Estimates for ideal, clean interfaces

When MoN (11-20) (P6_3mc) on top of Sn (101) (I4_1/amd) is calculated with surrogate r²SCAN+rVV10, the work of separation is 2.09 J/m².

We ran surrogate r²SCAN+rVV10 on KLaS2 (0001) (R-3m) on top of CdSe (111)A (F-43m) and found that its work of separation is 0.47 J/m².

When CaNb2O6 (100) (Pbcn) on top of As2Te3 (001) (C2/m) is calculated with surrogate r²SCAN+rVV10, the work of separation is 0.37 J/m².

We ran surrogate r²SCAN+rVV10 on Ba3GeO (010) (Pnma) on top of Cu2ZnSnS4 (001) (I-4) and found that its work of separation is 1.66 J/m².

We ran surrogate r²SCAN+rVV10 on Na2S5 (110) (Pnma) on top of MgAl2O4 (110) (Fd-3m) and found that its work of separation is 0.77 J/m².

When Ni3Se2 (01-12) (R32) on top of MgF2 (110) (P4_2/mnm) is calculated with surrogate r²SCAN+rVV10 (remark: this method failed a lab check: work of separation), the work of separation is 0.25 J/m².

When Ir2P (111) (Fm-3m) on top of Ba3Nb2O8 (0001) (R-3m) is calculated with surrogate r²SCAN+rVV10 (remark: this method failed a lab check: work of separation), the work of separation is 0.44 J/m².

We ran surrogate r²SCAN+rVV10 on Cmmm Ta5B6(010) on Cmcm Nb2B3(010) and found that its work of separation is 6.17 J/m².